Estimated by a model fitted to DFT

Within estimated HSE06, nitrogen replacing a phosphorus atom next to tantalum on the indium site in ZB InP is found to have a binding energy for E_F pinned at mid-gap of -0.11 eV. Within ML-predicted HSE06, the first-neighbour pair formed by the Ga_As substitutional defect and the Mg_Ga substitutional defect in zinc-blende GaAs is found to have a complex binding energy, Ga_As(0) + Mg_Ga(-1) → Ga_As–Mg_Ga(-1) of 0.36 eV. A La_Ga substitution paired with W replacing a Ga atom in CuAu-I ordered InGaAs2 (an ordered alloy) was studied in estimated HSE06, where its binding energy for all-neutral constituents equals 0.08 eV. Within estimated HSE06, the Mo vacancy beside a Br_S substitution in 2H-MoS2 [P63/mmc] is found to have a complex binding energy with E_F at the valence band's top of 0.97 eV. A nearest-neighbor pair of a missing O atom and B replacing a Ti atom in tetragonal SrTiO3 [I4/mcm] was studied in ML-predicted HSE06, where its fixed-charge binding energy (q = +1) equals 0.58 eV. Within ML-HSE06, interstitial Co adjacent to Cl at a site normally held by O in hafnon, HfSiO4 is found to have a binding energy for Cl_O(+1) + Co_i(+1) → Cl_O–Co_i(+2) of -0.25 eV. The nearest-neighbour configuration of a single Ta atom replacing Zn and the Al_Zn substitutional defect in B4 ZnO was studied in surrogate HSE06, where its binding energy (positive if they attract) (Al_Zn(+1) + Ta_Zn(+3) → Al_Zn–Ta_Zn(+4)) equals -1.29 eV. Within ML-HSE06, a single Cl atom replacing Si paired with one C atom in place of a host Si atom at nearest-neighbour distance in c-Si is found to have a binding energy (positive if they attract) (C_Si(0) + Cl_Si(+2) → C_Si–Cl_Si(+2)) of 0.86 eV.